Predictions of a model fitted to DFT for real and hypothetical materials (not calculations):

formula & functional & remark & result \\
\hline
a-Hf$_{0.9}$Sr$_{0.1}$O$_{1.16}$N$_{0.5}$ gate dielectric on GaAs & ML-r2SCAN with hybrid band edges & a learned potential made the glass; this method failed a lab check & conduction band offset (Hf$_{0.9}$Sr$_{0.1}$O$_{1.16}$N$_{0.5}$ relative to GaAs) 1.53 eV \\
a-Ge$_{0.9}$Al$_{0.1}$O$_{1.95}$ gate dielectric on Si & ML-r2SCAN with hybrid band edges, after melting in r2SCAN & this method failed a lab check & conduction band offset (Ge$_{0.9}$Al$_{0.1}$O$_{1.95}$ relative to Si) 0.70 eV \\
a-Ga$_{0.6}$Ti$_{0.4}$O$_{1.7}$ gate dielectric on 4H-SiC & ML-r2SCAN with hybrid band edges & a learned potential made the glass; this method failed a lab check & conduction band offset (Ga$_{0.6}$Ti$_{0.4}$O$_{1.7}$ relative to 4H-SiC) 0.00 eV \\
amorphous Sc0.9Si0.1S1.55 on Si & ML-r2SCAN with hybrid band edges & a learned potential made the glass; this method failed a lab check & conduction band offset (Sc$_{0.9}$Si$_{0.1}$S$_{1.55}$ relative to Si) 1.03 eV \\
a-Zr$_{0.9}$Si$_{0.1}$O$_2$ gate dielectric on Si & ML-r2SCAN with hybrid band edges & a learned potential made the glass; this method failed a lab check & conduction band offset (Zr$_{0.9}$Si$_{0.1}$O$_2$ relative to Si) 1.19 eV \\
amorphous Nd0.7Ga0.3O1.09N0.27 on monolayer WS2 & ML-r2SCAN with hybrid band edges & a learned potential made the glass; this method failed a lab check; 4f levels left out & conduction band offset (Nd$_{0.7}$Ga$_{0.3}$O$_{1.09}$N$_{0.27}$ relative to WS$_2$) 2.44 eV \\
a-Ga$_{0.7}$Ti$_{0.3}$O$_{1.65}$ gate dielectric on 4H-SiC & ML-r2SCAN with hybrid band edges & a learned potential made the glass; this method failed a lab check & conduction band offset (Ga$_{0.7}$Ti$_{0.3}$O$_{1.65}$ relative to 4H-SiC) -0.07 eV \\
a-TiO$_{1.22}$N$_{0.52}$ gate dielectric on 1L MoS$_2$ & ML-r2SCAN with hybrid band edges & a learned potential made the glass; this method failed a lab check & conduction band offset (Ti$_1$O$_{1.22}$N$_{0.52}$ relative to MoS$_2$) 0.32 eV \\